# A fitted model's guesses for possibly hypothetical materials (not simulated directly)

GePt₃Sn₂ (P6̄, #174) was studied in ML-r2SCAN, where its compression modulus equals 143 GPa.

A manganese substitutional on scandium (Mn_{Sc}) in O₆Sc₃Y (P2₁/m, #11) was studied in an ML model of the study of a defect (r2SCAN, against HSE06's band edges) (remark: further charges may be stable), where its formation energy of the defect with the Fermi level at mid-gap, under growth conditions that favour it equals 0.23 eV.

Within ML-HSE06, a magnesium substitutional on copper (Mg_{Cu}) in CuO₂Y (P6₃/mmc, #194) (remark: further charges may be stable) is found to have an acceptor ionization energy (−/0) of 2.75 eV.

Within ML-r2SCAN+rVV10, As/Zn site exchange in As₂Cd₂OZn₂ (P6₃/mmc, #194) (charge: 0) is found to have an energy cost of swapping two nearby atoms of 2.25 eV.

The (010) facet of MoO₄Yb₃ (Pmn2₁, #31) was studied in ML-r2SCAN+U+rVV10, where its surface energy σ equals 1.21 J/m2.

Within ML-r2SCAN, the (100) facet of Bi₃FeGdIn₂O₁₀ (P2₁/c, #14) (from the bulk band edges) is found to have a VBM depth below vacuum of 4.14 eV.

F₂Ge (P2₁2₁2₁, #19) was studied in ML-r2SCAN, where its predicted electronic band gap equals 4.52 eV.

The (11-1) surface of Ag2Bi3RuO8 (C2/c) was studied in ML-r2SCAN+rVV10, where its surface energy σ equals 0.69 J/m2.

a Ru₃Sr electrode on a-Al₂O₃, interfacial oxygen 4.5 nm⁻² was studied in ML-r2SCAN (remark: a learned potential made the glass), where its rigid work of separation equals 2.18 J/m2.

Within an ML model of a dielectric-dependent hybrid with spin–orbit coupling, the BaSn₀.₂₅Ti₀.₇₅O₃/KNbO₃ heterojunction, pseudomorphic on K₀.₅Na₀.₅NbO₃(001) (remark: this method failed a lab check) is found to have a conduction band step from BaSn₀.₂₅Ti₀.₇₅O₃ to KNbO₃ of -0.53 eV.

The (310) facet of CuLi₅S₃ (C2/c, #15) (from the bulk band edges) was studied in ML-HSE06, where its VBM depth below vacuum equals 4.61 eV.

a Nb₅Te₄ contact to Si(100) was studied in ML-r2SCAN, where its specific interfacial energy equals 0.82 J/m2.

Within ML-r2SCAN+rVV10, Cu₂S₂Sr (Pnma, #62) (remark: without LO-TO splitting) is found to have a highest-frequency Γ mode without LO–TO splitting of 313 cm^-1.

SmAs₃O₉·3H₂O (P6̄, #174) was studied in ML-HSE06, where its electronic contribution to the dielectric constant equals 2.73.

Within ML-r2SCAN, a MoSi electrode on a-HfO₂, interfacial oxygen 2 nm⁻² (remark: a learned potential made the glass) is found to have a rigid work of separation of 2.35 J/m2.

Within an ML model of the study of a defect (r2SCAN, against HSE06's band edges, with one trapped carrier's self-interaction removed), a rubidium substitutional on calcium (Rb_{Ca}) in CaOSZn (P6₃mc, #186) (remark: further charges may be stable) is found to have a formation energy of the defect with the Fermi level at mid-gap, under growth conditions that favour it of 1.33 eV.

Within ML-r2SCAN+rVV10 with HSE06 band edges, the monoclinic Al₂O₃(100)/YN(100) interface is found to have a valence band step from YN to Al₂O₃ of -3.23 eV.

Strontium hopping between interstitial positions in O₄Sc₂Sr (P2₁, #4) (ion charge: 2, path: the easiest) was studied in ML-HSE06 on a learned potential's paths, where its migration barrier Em equals 0.92 eV.

Within ML-r2SCAN+rVV10, amorphous SiO₂–B₂O₃–SrO–ZrO₂ (52.7 mol% SiO₂, 19.8 mol% B₂O₃, 16.8 mol% SrO, 10.8 mol% ZrO₂) (remark: a learned potential made the glass) is found to have a per-atom formation energy of -2.96 eV atom⁻¹.

The (001) surface of CrRh2Zn (P4/mmm) was studied in ML-RPBE, where its Ead of O using RPBE equals 0.25 eV.

Within ML-r2SCAN+rVV10, the (110) facet of La₄NSb₂ (I4/mmm, #139) is found to have a work function φ of 2.50 eV.

Within ML-r2SCAN+rVV10 with HSE06 band edges, the Rb₂PtCl₆(111)/GaSb(111)A interface is found to have a valence band step from GaSb to Rb₂PtCl₆ of -2.26 eV.

amorphous Y₀.₄₇Si₀.₄₂Ti₀.₁₁O₁.₄N₀.₂₅ was studied in ML-r2SCAN (remark: a learned potential made the glass), where its predicted electronic band gap taking tail states into account equals 2.85 eV.

TiMnMoSi (F-43m) was studied in ML-r2SCAN (remark: without LO-TO splitting), where its highest-frequency Γ mode without LO–TO splitting equals 343 cm^-1.